Machine-learning estimates, not calculations

ML-HSE06 run on zinc-blende InP, nearest-neighbor pair of a Cu atom at an interstitial site and P replacing an In atom finished: binding energy of the complex formed via P_In(0) + Cu_i(+1) → P_In–Cu_i(+1) = 0.72 eV
ML-HSE06 run on hexagonal BN, Hf on B's site next to Mn on B's site finished: fixed-charge binding energy for Hf_B(-1) + Mn_B(-1) → Hf_B–Mn_B(-2) = 0.52 eV
ML-HSE06 run on beta-Ga2O3, Mg substituting for Ga paired with a single Si atom replacing O at nearest-neighbour distance finished: binding energy (positive if they attract) (Mg_Ga(-1) + Si_O(-1) → Mg_Ga–Si_O(-2)) = -0.81 eV
ML-predicted HSE06 run on C, +2 state of Se substituting C and migrating via a C vacancy, diamond-cubic finished: migration energy = 9.65 eV
estimated HSE06 run on baddeleyite-type HfO2, Na atom at an interstitial site beside Al on the Hf site (remark: shallow levels aren't counted) finished: CBM-referenced depth of ε(+1/0) = 5.07 eV
ML-predicted HSE06 run on wurtzite GaN (P63mc), Li on Ga's site next to interstitial Na (remark: shallow levels aren't counted) finished: thermodynamic charge transition level (+1/0) from the valence band = 0.1 eV
surrogate HSE06 run on 4H-SiC, complex of Pd substituting for Si and an extra, interstitial O atom finished: binding energy (positive if they attract) (Pd_Si(-1) + O_i(0) → Pd_Si–O_i(-1)) = 0.77 eV
estimated HSE06 run on zinc-blende ZnSe, substitutional Br on the Se sublattice paired with a Na_i interstitial finished: charge-conserving binding energy for Br_Se(+1) + Na_i(+1) + 2 e⁻ → Br_Se–Na_i(0) = -0.16 eV
estimated HSE06 run on alpha-quartz GeO2 (P3121), 1NN complex of N on the O sublattice with substitutional Ca on the Ge site (remark: shallow levels aren't counted) finished: -2/-3 charge-state transition energy above the VBM = 5.27 eV
ML-predicted HSE06 run on θ-Al2O3 (C2/m), one Na atom in place of a host Al atom in the first coordination shell of S at a site normally held by O finished: binding energy for E_F pinned at the conduction band's bottom = 0.36 eV
ML-HSE06 run on germanium, Sn_Ge-Zn_Ge complex (remark: shallow levels aren't counted) finished: transition level above valence band (-1/-2) = 0.18 eV
surrogate HSE06 run on CaF2 (Fm-3m), bromine atom occupying a fluorine site paired with lutetium at a calcium site (remark: shallow levels aren't counted) finished: +3/+2 level, VBM-referenced = 0.84 eV